Calculated results with some random noise added

Formula  Space group  Case  Theory  Remark  Result
polar orthorhombic HfO2  -  interstitial In atom in the +1 charge state  approximate HSE06  -  diffusion barrier (along [0 0 1]) 1.39 eV
α-Al2O3  R-3c  nitrogen on the oxygen site beside calcium replacing an aluminum atom  approximate HSE06  Ca_Al–N_O(+4) can rearrange into a lower defect; Ca_Al–N_O(+4) may not be converged; the host may rearrange around Ca_Al–N_O(+2); the host may rearrange around Ca_Al–N_O(+4)  transition level above valence band (+4/+2) 0.71 eV
β-Ga2O3  -  one Zr atom in place of a host Ga atom and a vacant O site side by side  approximate HSE06  -  binding energy when E_F lies at the conduction band's bottom -0.37 eV
wurtzite GaN  -  nearest-neighbour configuration of Sn occupying one Ga site and the Sn-on-Ga substitution  approximate HSE06  -  location of ε(+2/+1) above the valence band edge 3.27 eV
4H-SiC  -  S_Si bound to a nearest-neighbour Si vacancy carrying total charge -2  approximate HSE06  -  activation energy for migration (within the (0 0 1) plane) 4.59 eV
ZrO2  P21/c  Ti hopping via vacancies, monoclinic, on Zr's site, paired with a vacancy of Zr, charge -4  approximate HSE06  -  migration enthalpy (along [0 0 1]) 2.44 eV
hafnon, HfSiO4  -  nearest-neighbor pair of Si on the Hf site and La on the Hf site  approximate HSE06  -  binding energy of the pair in charge state -1 -0.05 eV
HfZrO4  Pc  complex of La in place of one Hf atom and Y substituting for Zr, an ordered alloy  approximate HSE06  the host may rearrange around La_Hf–Y_Zr(+1)  position of the +1/0 level above the VBM 0.54 eV